Estimates from a network trained on simulations (not calculations):

We ran ML-HSE06 + spin-orbit coupling on Ge$_{0.3125}$Si$_{0.6875}$/GaAs, (001) orientation, at the in-plane lattice constant of Si$_{0.3125}$Ge$_{0.6875}$ (remark: this method failed a lab check) and found that its hole barrier from the first layer into the second is 0.00 eV.
When AlSb$_{0.5}$As$_{0.5}$/ZnTe, (001) orientation, at the in-plane lattice constant of InP is calculated with ML-HSE06 + spin-orbit coupling (remark: this method failed a lab check), the hole barrier from the first layer into the second is -0.06 eV.
When Ge$_{0.5}$Si$_{0.5}$/Ge$_{0.15625}$Si$_{0.84375}$, (001) orientation, at the in-plane lattice constant of Ge is calculated with ML-HSE06 + spin-orbit coupling (remark: this method failed a lab check), the hole barrier from the first layer into the second is 0.15 eV.
We ran ML-HSE06 + spin-orbit coupling on Ga$_{0.5625}$Al$_{0.4375}$As/Cd$_{0.1875}$Zn$_{0.8125}$Se, (001) orientation, at the in-plane lattice constant of Zn$_{0.8125}$Cd$_{0.1875}$Se (remark: this method failed a lab check) and found that its hole barrier from the first layer into the second is 0.71 eV.
We ran ML-HSE06 + spin-orbit coupling on GaSb/Al$_{0.5}$In$_{0.5}$As, (110) orientation, at the in-plane lattice constant of In$_{0.125}$Al$_{0.25}$Ga$_{0.625}$As (remark: this method failed a lab check) and found that its hole barrier from the first layer into the second is 1.24 eV.
We ran ML-HSE06 + spin-orbit coupling on In0.9375Al0.0625P/In0.375Ga0.625P on GaAs(110) (remark: this method failed a lab check) and found that its hole barrier from the first layer into the second is 0.17 eV.
We ran ML-HSE06 + spin-orbit coupling on Mg$_{0.75}$Hg$_{0.25}$Te/CdS$_{0.125}$Se$_{0.125}$Te$_{0.75}$, (001) orientation, at the in-plane lattice constant of Zn$_{0.1875}$Cd$_{0.8125}$Te (remark: this method failed a lab check) and found that its hole barrier from the first layer into the second is -0.22 eV.
We ran ML-HSE06 + spin-orbit coupling on Mg0.25Zn0.75O/ZnO on Al0.25Ga0.75N(10−10) (remark: this method failed a lab check) and found that its hole barrier from the first layer into the second is -0.23 eV.
When Ge/Ga$_{0.125}$In$_{0.875}$P, (110) orientation, at the in-plane lattice constant of Ge is calculated with ML-HSE06 + spin-orbit coupling (remark: this method failed a lab check), the hole barrier from the first layer into the second is 0.80 eV.
We ran ML-HSE06 + spin-orbit coupling on In$_{0.375}$Al$_{0.5}$Ga$_{0.125}$As/Ga$_{0.3125}$Al$_{0.6875}$Sb, (001) orientation, at the in-plane lattice constant of GaSb (remark: this method failed a lab check) and found that its hole barrier from the first layer into the second is -0.38 eV.
We ran ML-HSE06 + spin-orbit coupling on Ge$_{0.90625}$Si$_{0.09375}$/Zn$_{0.875}$Cd$_{0.125}$S$_{0.5}$Se$_{0.3125}$Te$_{0.1875}$, (001) orientation, at the in-plane lattice constant of GaAs (remark: this method failed a lab check) and found that its hole barrier from the first layer into the second is 1.32 eV.
When In0.25Al0.3125Ga0.4375N/AlN on AlN(0001) is calculated with ML-HSE06 + spin-orbit coupling (remark: this method failed a lab check), the hole barrier from the first layer into the second is 0.92 eV.